# Predictions of a model fitted to DFT for known or invented materials

Calculations on a (110) slab of Ga2Ge2O7 in C2/m (from the bulk band edges) with ML-HSE06 yield an ionization potential of 9.30 eV.

Calculations on a (010) slab of CdRb2GeS4 in Pca21 (from the bulk band edges) with ML-r2SCAN+rVV10 yield an ionization potential of 4.45 eV.

Calculations on a (11-20) slab of MnCN2 (manganese carbodiimide) in R-3m (from the bulk band edges) with ML-HSE06 yield an ionization potential of 5.20 eV.

With ML-HSE06, we obtain for the (001) surface of BaTi2O5 in C2 (from the bulk band edges) an ionization potential of 5.13 eV.

With ML-r²SCAN, we obtain for a (01-12) slab of V16Ti3ZrO48 in R3m (from the bulk band edges) an ionization potential of 8.96 eV.

With ML-r2SCAN+rVV10, we obtain for the (01-12) surface of Rb5K3H8 in R-3m (from the bulk band edges) an ionization potential of 3.37 eV.

Calculations on a (010) slab of ZnMgDy2S5 in Cmc21 (from the bulk band edges) with ML-HSE06 (remark: 4f levels left out) yield an ionization potential of 6.79 eV.

Calculations on a (010) slab of Al4MgSrS8 in P21/c (from the bulk band edges) with ML-r²SCAN yield an ionization potential of 6.62 eV.

With ML-HSE06, we obtain for a (101) slab of Rh4Be9Hf12O39 in P-421m (from the bulk band edges) an ionization potential of 6.69 eV.

Calculations on the (100) surface of BeAgSF in P4/nmm (from the bulk band edges) with ML-HSE06 yield an ionization potential of 6.22 eV.

With ML-HSE06, we obtain for the (110) surface of In3BP4 in I-42m (from the bulk band edges) an ionization potential of 5.52 eV.

Calculations on the (021) surface of ZnPd3O6 in Cmmm (from the bulk band edges) with ML-r²SCAN yield an ionization potential of 6.09 eV.

With ML-HSE06, we obtain for a (100) slab of BiK3As2S8 in C2/c (from the bulk band edges) an ionization potential of 5.58 eV.

Calculations on a (001) slab of Ag3CuFe4Se4O16 in Pbca (from the bulk band edges) with ML-HSE06 yield an ionization potential of 6.11 eV.

With ML-HSE06, we obtain for a (-211) slab of SnHg2F6 in P-1 (from the bulk band edges) an ionization potential of 8.65 eV.

With ML-HSE06, we obtain for a (001) slab of WS3 (tungsten trisulfide) in P21/c (from the bulk band edges) an ionization potential of 5.65 eV.

With ML-HSE06, we obtain for a (10-10) slab of ScGdTeO6 in P321 (from the bulk band edges) an ionization potential of 8.05 eV.

Calculations on a (001) slab of Ba3OTe2 in P4/nmm (from the bulk band edges) with ML-HSE06 yield an ionization potential of 4.52 eV.

Calculations on a (10-10) slab of Nb6Ba3Ge4O26 in P-62m (from the bulk band edges) with ML-r²SCAN yield an ionization potential of 7.70 eV.

Calculations on a (001) slab of MoNi3O6 in P21/c (from the bulk band edges) with ML-r²SCAN yield an ionization potential of 6.43 eV.

Calculations on a (100) slab of CaSb2F12 in C2 (from the bulk band edges) with ML-r²SCAN yield an ionization potential of 11.06 eV.

With ML-HSE06, we obtain for a (11-2) slab of Mn2La2SiO9 in C2/m (from the bulk band edges) an ionization potential of 7.30 eV.

Calculations on a (31-1) slab of Mn3Mg2O8 in C2/m (from the bulk band edges) with ML-r2SCAN+U yield an ionization potential of 7.39 eV.

Calculations on a (001) slab of Ca3Ga2Ge9Bi2O32 in Pmmn (from the bulk band edges) with ML-HSE06 yield an ionization potential of 7.80 eV.

With ML-r²SCAN, we obtain for a (001) slab of Zn2RaSi2O7 in Cmcm (from the bulk band edges) an ionization potential of 6.26 eV.

With ML-HSE06, we obtain for a (001) slab of TiGd2O5 in Cmcm (from the bulk band edges) an ionization potential of 5.27 eV.

Calculations on the (11-26) surface of Ba3(BO3)2 in R-3c (from the bulk band edges) with ML-HSE06 yield an ionization potential of 5.11 eV.

Calculations on the (210) surface of Zn2Zr3O8 in P4332 (from the bulk band edges) with ML-r²SCAN yield an ionization potential of 7.03 eV.

With ML-r2SCAN+rVV10, we obtain for a (0001) slab of SnBaSb2S6 in P63/mmc (from the bulk band edges) an ionization potential of 4.51 eV.

Calculations on a (001) slab of GaSc2ZnCuO6 in P2/m (from the bulk band edges) with ML-HSE06 yield an ionization potential of 5.95 eV.

Calculations on a (10-10) slab of LuH3 (lutetium trihydride) in P63cm (from the bulk band edges) with ML-HSE06 yield an ionization potential of 3.40 eV.

With ML-HSE06, we obtain for a (100) slab of Ba3Ge2P4 in P21/c (from the bulk band edges) an ionization potential of 3.83 eV.